Predictions of a model fitted to DFT (not first-principles results).

Task: estimate the ML-r²SCAN result for Sn7Be2Se16 (I-42m) (temperature: 300).
Answer: κ_L (avg., isotopically pure, 300 K, r2SCAN-BTE) 1.82 W/(m K)

Q: What does ML-r2SCAN+rVV10 give for IrAgS2 (P21/m)?
A: The κ_L (avg., isotopically pure, 300 K, r2SCAN-BTE) is 14.7 W/(m K).

Q: What does ML-r²SCAN give for InAuHf (F-43m) (temperature: 300)?
A: The κ_L (avg., isotopically pure, 300 K, r2SCAN-BTE) is 14.2 W/(m K).

Q: What does ML-r²SCAN give for CdCa11Sr4O16 (I4/mmm)?
A: The κ_L (avg., isotopically pure, 300 K, r2SCAN-BTE) is 6.8 W/(m K).

Task: estimate the ML-r²SCAN result for MgAgPO4 (I-4) (for T = 300 K).
Answer: lattice contribution to thermal conductivity in the isotopically pure limit 2.00 W/(m K)

Task: estimate the ML-r²SCAN result for In2CdSrP2S2 (R3m) (for T = 300 K).
Answer: lattice contribution to thermal conductivity in the isotopically pure limit 6.7 W/(m K)

Q: What does ML-r2SCAN+U give for VMgTeO6 (Pnn2) (for T = 300 K)?
A: The lattice contribution to thermal conductivity in the isotopically pure limit is 7.0 W/(m K).

Q: What does ML-r2SCAN+U give for Cr2Cd3Si3O12 (Ia-3d) (for T = 300 K)?
A: The lattice contribution to thermal conductivity in the isotopically pure limit is 4.2 W/(m K).